- platinum selenide PtSe₆ (R3̄), (31̄2̄1)-oriented surface: ML-r2SCAN+rVV10 surface energy 0.33 J/m2
- Pd-Ir-Al compound Pd₄Ir₃Al₂ (P3̄m1), (112̄1)-oriented surface: ML-DFT (r2SCAN) surface energy 1.94 J/m2
- amorphous Ti₅₄Ta₃₂Fe₁₄: ML-DFT (r2SCAN) (remark: a learned potential made the glass; the modulus is about 15% above a fully relaxed glass's) Young's modulus 99 GPa
- amorphous 63.8ZnO-16SrO-13.8WO₃-6.4Bi₂O₃ (mol%): ML-r2SCAN+rVV10 (remark: a learned potential made the glass) formation energy -1.91 eV/atom